# Neural-network predictions for real and hypothetical materials

β-Ga2O3 (001)/Pt3Pb interface | ML-r²SCAN with HSE06 band edges (remark: this method failed a lab check) | n-type Schottky barrier: 1.16 eV
AlGaAs2 (001)/Pt3Sn interface | ML-r²SCAN with HSE06 band edges (remark: this method failed a lab check) | n-type Schottky barrier: 0.93 eV
Si (110)/Ti3Pd5 interface, with segregated Ca | ML-r²SCAN with HSE06 band edges (remark: this method failed a lab check) | n-type Schottky barrier: 0.43 eV
Ge (111)/Pt3In interface | ML-r²SCAN with HSE06 band edges (remark: this method failed a lab check) | n-type Schottky barrier: 0.73 eV